Estimates, from a fitted model

Pb0.93Cd0.07Te has an ML-estimated linear coefficient of thermal expansion of 21 10⁻⁶/K at room temperature.